Neural-network predictions for materials that may not exist

ML-r2SCAN+rVV10 run on C13H21NO4S (space group C2, no. 5) finished: effective mass of holes = 12 m0